Estimated by a model fitted to DFT

estimated HSE06 gives a nearest-neighbor Li(Al)–C(Al) pair in wurtzite aluminum nitride (remark: shallow levels aren't counted) a charge-state transition level (0/+) referenced to the VBM of 0.91 eV. ML-estimated HSE06 predicts that a nearest-neighbor Cl(i)–Ti(Ga) pair in hexagonal gallium(III) nitride (remark: shallow levels aren't counted) has a charge-state transition level (+/2+) referenced to the VBM of 1.78 eV. ML-HSE06 gives a nearest-neighbor Co(i)–In(Ge) pair in alpha-germanium an E_bind (neutral defects, positive if bound) of 1.13 eV. ML-estimated HSE06 gives a nearest-neighbor Sn(Zr)–Mg(Zr) pair in monoclinic zirconium dioxide (P2_1/c) an E_bind (Fermi energy at mid-gap, positive if bound) of 0.12 eV. surrogate HSE06 gives a nearest-neighbor Co(i)–Cl(O) pair in cubic yttria (Ia-3) an E_bind (neutral defects, positive if bound) of 0.53 eV. ML-estimated r2SCAN predicts that In(i) diffusion in wurtzite beryllia (+1 charge state) has a migration barrier of 1.09 eV. ML-estimated HSE06 predicts that Hf(i) diffusion in β-silicon nitride (+4 charge state) has a migration barrier of 0.74 eV. estimated HSE06 gives a nearest-neighbor Mg(Zn)–Fe(Zn) pair in B4 zinc(II) oxide an E_bind (neutral defects, positive if bound) of 0.02 eV. surrogate HSE06 gives a nearest-neighbor Na(Al)–As(Al) pair in α-aluminum oxide (R-3c) an E_bind (As(Al)•• + Na(Al)′′ -> (As(Al)-Na(Al))×, positive if bound) of 2.09 eV. ML-HSE06 gives C on N's site next to Li on B's site in h-BN (P63/mmc) an E_bind (C(N)× + Li(B)× -> (C(N)-Li(B))×, positive if bound) of 1.37 eV. ML-estimated HSE06 gives a nearest-neighbor Zn(In)–Cd(In) pair in CuAu-type In0.5Ga0.5As (an ordered alloy) (remark: shallow levels aren't counted) a charge-state transition level (2−/−) referenced to the VBM of 0.21 eV. ML-estimated HSE06 gives a vacancy of Zn next to a vacancy of Zn in ZnTe (F-43m) (remark: shallow levels aren't counted) a charge-state transition level (2−/0) referenced to the VBM of 0.59 eV.